ordered CoSe0.375S1.625 in R3 by ML-r2SCAN meta-GGA → ferromagnetic stabilization energy relative to the lowest competing magnetic order 34 meV per magnetic atom